Estimates for ideal, clean interfaces

Q: What does estimated r2SCAN+rVV10 give for cubic NiAl(110)/hexagonal K3Bi(0001) (remark: this method failed a lab check: work of separation)?
A: The work of separation is 0.69 J/m².

Task: estimate the estimated r2SCAN+rVV10 result for cubic BaZrO3(100)/rhombohedral ZrCl2(0001).
Answer: work of separation 0.31 J/m²

Task: estimate the estimated r2SCAN+rVV10 result for tetragonal Zr5Te4(100)/cubic HfRu(110).
Answer: work of separation 1.68 J/m²

Task: estimate the estimated r2SCAN+rVV10 result for hexagonal ZrNi3(10-10)/cubic LuPd(100).
Answer: work of separation 4.02 J/m²